ML-r²SCAN+rVV10 with HSE06 band edges predicts that the Pd(100)/single-layer BiOBr contact (remark: this method failed a lab check) has an electron Schottky barrier of -0.23 eV.
ML-r²SCAN+rVV10 with HSE06 band edges predicts that the MoSi$_{2}$(110)/single-layer Bi$_{2}$Se$_{3}$ contact (remark: this method failed a lab check) has an electron Schottky barrier of -0.78 eV.
ML-r²SCAN+rVV10 with HSE06 band edges predicts that monolayer α-In2Se3 (octahedral In down) on Pd(111) (remark: this method failed a lab check) has an electron Schottky barrier of -0.20 eV.
ML-r²SCAN+rVV10 with HSE06 band edges predicts that the Ag(110)/single-layer ZrS$_{2}$ contact (remark: this method failed a lab check) has an electron Schottky barrier of 0.29 eV.
ML-r²SCAN+rVV10 with HSE06 band edges gives the Ru(10$\bar{1}$0)/single-layer GeS contact (remark: this method failed a lab check) an electron Schottky barrier of 0.69 eV.
ML-r²SCAN+rVV10 with HSE06 band edges predicts that monolayer arsenene on CoSi2(111) (remark: this method failed a lab check) has an electron Schottky barrier of 0.83 eV.
ML-r²SCAN+rVV10 with HSE06 band edges predicts that the VS$_{2}$/single-layer ZrS$_{3}$ contact (remark: this method failed a lab check) has an electron Schottky barrier of 0.95 eV.
ML-r²SCAN+rVV10 with HSE06 band edges gives the Sb(01$\bar{1}$2)/single-layer ZrNCl contact (remark: this method failed a lab check) an electron Schottky barrier of 0.19 eV.
ML-r²SCAN+rVV10 with HSE06 band edges predicts that the In(101)/single-layer SnS$_{2}$ contact (remark: this method failed a lab check) has an electron Schottky barrier of 0.16 eV.
ML-r²SCAN+rVV10 with HSE06 band edges predicts that the Au(100)/single-layer α-In$_{2}$Se$_{3}$ (tetrahedral In down) contact (remark: this method failed a lab check) has an electron Schottky barrier of 0.42 eV.
ML-r²SCAN+rVV10 with HSE06 band edges gives the Td-MoTe$_{2}$/single-layer TiS$_{3}$ contact (remark: this method failed a lab check) an electron Schottky barrier of 0.35 eV.
ML-r²SCAN+rVV10 with HSE06 band edges predicts that the Rh(110)/single-layer PdS$_{2}$ contact (remark: this method failed a lab check) has an electron Schottky barrier of 0.87 eV.
ML-r²SCAN+rVV10 with HSE06 band edges gives the PdTe$_{2}$/single-layer Bi$_{2}$Te$_{3}$ contact (remark: this method failed a lab check) an electron Schottky barrier of -0.37 eV.
ML-r²SCAN+rVV10 with HSE06 band edges predicts that the Pt(111)/single-layer antimonene contact (remark: this method failed a lab check) has an electron Schottky barrier of 0.98 eV.
ML-r²SCAN+rVV10 with HSE06 band edges gives the Nb(100)/single-layer α-In$_{2}$Se$_{3}$ (octahedral In down) contact (remark: this method failed a lab check) an electron Schottky barrier of 0.08 eV.
ML-r²SCAN+rVV10 with HSE06 band edges gives the Ru(11$\bar{2}$0)/single-layer α-In$_{2}$Se$_{3}$ (tetrahedral In down) contact (remark: this method failed a lab check) an electron Schottky barrier of 0.27 eV.
ML-r²SCAN+rVV10 with HSE06 band edges gives the Zn(10$\bar{1}$0)/single-layer GaS contact (remark: this method failed a lab check) an electron Schottky barrier of 0.74 eV.
ML-r²SCAN+rVV10 with HSE06 band edges predicts that the Os(0001)/single-layer GeS contact (remark: this method failed a lab check) has an electron Schottky barrier of 0.92 eV.
ML-r²SCAN+rVV10 with HSE06 band edges gives the Bi(0001)/single-layer WS$_{2}$ contact (remark: this method failed a lab check) an electron Schottky barrier of 0.31 eV.
ML-r²SCAN+rVV10 with HSE06 band edges gives the NbC(100)/single-layer ZrS$_{2}$ contact (remark: this method failed a lab check) an electron Schottky barrier of 0.31 eV.
ML-r²SCAN+rVV10 with HSE06 band edges gives the CoSi$_{2}$(111)/single-layer α-In$_{2}$Se$_{3}$ (octahedral In down) contact (remark: this method failed a lab check) an electron Schottky barrier of -0.38 eV.
ML-r²SCAN+rVV10 with HSE06 band edges gives monolayer WSi2N4 on TaC(100) (remark: this method failed a lab check) an electron Schottky barrier of 0.39 eV.
ML-r²SCAN+rVV10 with HSE06 band edges gives the VSe$_{2}$/single-layer BiOI contact (remark: this method failed a lab check) an electron Schottky barrier of 0.38 eV.
ML-r²SCAN+rVV10 with HSE06 band edges gives the Ti(0001)/single-layer MoSSe (Se side down) contact (remark: this method failed a lab check) an electron Schottky barrier of 0.88 eV.
ML-r²SCAN+rVV10 with HSE06 band edges gives the Zn(10$\bar{1}$0)/single-layer PdS$_{2}$ contact (remark: this method failed a lab check) an electron Schottky barrier of 0.53 eV.
ML-r²SCAN+rVV10 with HSE06 band edges predicts that the ZrSiS/single-layer MoSSe (Se side down) contact (remark: this method failed a lab check) has an electron Schottky barrier of 1.25 eV.
ML-r²SCAN+rVV10 with HSE06 band edges predicts that the Pt$_{3}$Sn(111)/single-layer GaTe contact (remark: this method failed a lab check) has an electron Schottky barrier of 0.75 eV.
ML-r²SCAN+rVV10 with HSE06 band edges predicts that the graphite/single-layer phosphorene contact (remark: this method failed a lab check) has an electron Schottky barrier of 0.74 eV.
ML-r²SCAN+rVV10 with HSE06 band edges gives monolayer HfSe2 on Al(100) (remark: this method failed a lab check) an electron Schottky barrier of 0.26 eV.
ML-r²SCAN+rVV10 with HSE06 band edges gives the Co(0001)/single-layer α-In$_{2}$Se$_{3}$ (octahedral In down) contact (remark: this method failed a lab check) an electron Schottky barrier of -0.31 eV.
ML-r²SCAN+rVV10 with HSE06 band edges gives the TaN(110)/single-layer InSe contact (remark: this method failed a lab check) an electron Schottky barrier of 0.99 eV.
ML-r²SCAN+rVV10 with HSE06 band edges predicts that monolayer HfSe2 on NbS2 (remark: this method failed a lab check) has an electron Schottky barrier of 1.19 eV.